an ML model of a calculation of effective masses (r2SCAN on HSE06's structure, without spin-orbit coupling) predicts that double perovskite OsSm2LiO6 has a mean hole effective mass mh* of 4.1 m0.
ML-DFT (r2SCAN) predicts that Al3PdRhCuHf3 (space group Fmm2, orthorhombic) has a formation enthalpy of -0.70 eV atom⁻¹.
ML-r2SCAN+rVV10 with HSE06 band edges predicts that Im-3m W(110) on Fm-3m CaO(100) (remark: this method failed a lab check) has an Ec − EF at the interface of 1.79 eV.
ML-hybrid DFT (HSE06) predicts that Mg at the Al position (MgAl) in Al6Gd2La2Ca2S17 (space group P2_1, monoclinic) (remark: further charges may be stable) has an acceptor ionization energy (0/-) of 0.58 eV.
ML-DFT (PBEsol) gives the (10-10) surface of PbZn2Bi2 (space group P-3m1) a surface energy γ of 0.39 J/m².
ML-r2SCAN+rVV10 predicts that Re (0001) on an anti-rutile-structured Ti2N (110) substrate (remark: this method failed a lab check) has a work of separation W_sep of 3.88 J/m².
ML-DFT (r2SCAN) predicts that AgZn2InS4 (space group P-1) has a bulk modulus B of 66 GPa.
ML-DFT (r2SCAN) predicts that the interface between largely disordered LaMg and HfO2, with 4.5 O/nm² at the interface (remark: a learned potential made the glass; this method failed a lab check) has a Φm,eff of 3.30 eV.
ML-hybrid DFT (HSE06) predicts that H in an interstitial position (H(i)) in Cd5OS4 (space group I-4m2, tetragonal) (remark: further charges may be stable) has a (+/0) charge transition level above the VBM of 1.72 eV.
ML-DFT (r2SCAN) gives the ZrCGe2(110) surface (space group Cmcm, orthorhombic) an electron work function of 4.19 eV.
ML-r2SCAN with HSE06's shift gives amorphous Si89Al11 oxynitride with 72% N (remark: a learned potential made the glass; this method failed a lab check) a predicted Tauc gap of 4.89 eV.
ML-PBEsol+SOC predicts that Ge2GaSe4 (space group R-3m) has an electrical resistivity at 300 K of 75 μΩ-cm.
ML-DFT (r2SCAN) predicts that Be2Dy2SiO7 (space group P-42_1m, tetragonal) (remark: without LO-TO splitting) has an ω_max(Γ) of 1047 cm^-1.
ML-DFT (r2SCAN) gives the GeMn2O4(110) surface (space group P4_2/mbc, tetragonal) an ionization potential of 4.41 eV.
ML-r2SCAN with HSE06 band edges gives a La monovacancy (VLa) in LaYO3 (lanthanum yttrium oxide) (space group Pnma, orthorhombic) (Δμ at the growth limit of lowest defect ΔHf) (remark: further charges may be stable) a defect formation energy at mid-gap of -0.48 eV.
ML-DFT (r2SCAN) gives the diamond (001)–Hf2Si interface an energy per unit interface area of 3.58 J/m².